Task: estimate the ML-DFT (r2SCAN) result for the neutral V(Zn) defect in Al2ZnGeAs4 (I-42m, no. 121) (Zn-rich).
Answer: defect formation energy 2.95 eV

Task: estimate the ML model of a learned potential result for non-crystalline Si-Sc-Mg-O (cation ratio Si:Sc:Mg = 75:13:12).
Answer: mass density 2.42 g/cm³

Task: estimate the ML-DFT (r2SCAN) result for LaGa7O12(110) (P-1, no. 2).
Answer: valence band maximum below the vacuum level 6.85 eV

Q: What does ML-hybrid DFT (HSE06) give for the (100) surface of RuS2 (Pa-3) (from the bulk band edges)?
A: The valence band maximum below the vacuum level is 5.96 eV.